Neural-network predictions for known or invented materials (not simulated directly).

film of Pbam Ru5Si3 (010) on R-3m copper gallium oxide (01-12); ML-r2SCAN+rVV10 with HSE06 band edges (remark: this method failed a lab check); electron barrier: 1.00 eV
P-31m Ta2N(11-2-1) on Fm-3m NaBr(110); ML-r2SCAN+rVV10 with HSE06 band edges (remark: this method failed a lab check); electron barrier: 0.94 eV
Fm-3m Au(111) on Pnma ScAlO3(100); ML-r2SCAN+rVV10 with HSE06 band edges (remark: this method failed a lab check); electron barrier: 3.10 eV
film of Pm-3m YPd3 (110) on Fdd2 silver(III) oxide (010); ML-r2SCAN+rVV10 with HSE06 band edges (remark: this method failed a lab check); electron barrier: 0.19 eV
film of P6/mmm BaAg5 (0001) on P-3m1 SrMg2As2 (0001); ML-r2SCAN+rVV10 with HSE06 band edges (remark: this method failed a lab check); electron barrier: 0.88 eV
film of Im-3m sodium (111) on Fm-3m sodium chloride (100); ML-r2SCAN+rVV10 with HSE06 band edges (remark: this method failed a lab check); electron barrier: 1.11 eV
film of I4/mmm indium (101) on Pnnm iron diarsenide (101); ML-r2SCAN+rVV10 with HSE06 band edges (remark: this method failed a lab check); electron barrier: 0.79 eV
film of P63/m Nb3Te4 (10-10) on P21/c lanthanum oxyorthosilicate (10-1); ML-r2SCAN+rVV10 with HSE06 band edges (remark: this method failed a lab check); electron barrier: 2.15 eV
film of Pm-3m ThRh3 (100) on Fm-3m magnesium oxide (100); ML-r2SCAN+rVV10 with HSE06 band edges (remark: this method failed a lab check); electron barrier: 3.52 eV
film of P213 rhodium silicide (100) on I-42d copper indium diselenide (101); ML-r2SCAN+rVV10 with HSE06 band edges (remark: this method failed a lab check); electron barrier: 0.06 eV
Pnma TiSi(110) on I41/amd CaCrO4(100); ML-r2SCAN+rVV10 with HSE06 band edges (remark: this method failed a lab check); electron barrier: 0.28 eV
film of Fd-3m LaRh2 (100) on F-43m zinc sulfide (110); ML-r2SCAN+rVV10 with HSE06 band edges (remark: this method failed a lab check); electron barrier: 1.44 eV
film of Im-3m molybdenum (110) on F-43m aluminum phosphide (100), fit 2; ML-r2SCAN+rVV10 with HSE06 band edges (remark: this method failed a lab check); electron barrier: 0.97 eV
P-6m2 TaN(10-10) on Ibam SiSe2(100); ML-r2SCAN+rVV10 with HSE06 band edges (remark: this method failed a lab check); electron barrier: 1.72 eV
film of P63/mmc hafnium (10-10) on R-3m bismuth telluride (0001); ML-r2SCAN+rVV10 with HSE06 band edges (remark: this method failed a lab check); electron barrier: -0.51 eV
P21/m HfTe3(001) on R-3m RbLuSe2(10-14); ML-r2SCAN+rVV10 with HSE06 band edges (remark: this method failed a lab check); electron barrier: 2.47 eV
film of Pnma Ir2Si (001) on Pnma antimony selenide (100); ML-r2SCAN+rVV10 with HSE06 band edges (remark: this method failed a lab check); electron barrier: 0.79 eV
film of Fm-3m tantalum carbide (100) on F-43m boron arsenide (111)B, fit 2; ML-r2SCAN+rVV10 with HSE06 band edges (remark: this method failed a lab check); electron barrier: 1.51 eV
film of P-3m1 discandium carbide (01-11) on P2/c scandium niobate (010); ML-r2SCAN+rVV10 with HSE06 band edges (remark: this method failed a lab check); electron barrier: 0.63 eV
film of Pmmn Ag3Sn (100) on Cmce LaOS (110); ML-r2SCAN+rVV10 with HSE06 band edges (remark: this method failed a lab check); electron barrier: 1.98 eV
film of Pnma nickel monosilicide (001) on Pa-3 SrN2O6 (100); ML-r2SCAN+rVV10 with HSE06 band edges (remark: this method failed a lab check); electron barrier: 1.06 eV
film of P6/mmm LaGa2 (10-12) on Fd-3m germanium (100); ML-r2SCAN+rVV10 with HSE06 band edges (remark: this method failed a lab check); electron barrier: 0.52 eV
film of I4/mcm copper dialuminide (211) on P-3m1 lanthanum oxide (0001); ML-r2SCAN+rVV10 with HSE06 band edges (remark: this method failed a lab check); electron barrier: 1.42 eV
film of P63/mmc vanadium aluminum carbide (10-10) on P42/mnm titanium dioxide (110); ML-r2SCAN+rVV10 with HSE06 band edges (remark: this method failed a lab check); electron barrier: 0.41 eV